Compound  Space group  Method  Hole mass [m0]
Nb2CoCa3O9  #14  ML-r2SCAN+U  10.4